Estimated by a model fitted to DFT

According to surrogate HSE06, the C_Hf-P_O complex in monoclinic HfO2 (remark: shallow levels aren't counted) has a ε(-3/-5) − E_V of 5.49 eV. According to ML-predicted HSE06, the Cd_Zr-Si_Zr complex in monoclinic ZrO2 (remark: shallow levels aren't counted) has a thermodynamic charge transition level (-1/-2) from the valence band of 1.34 eV.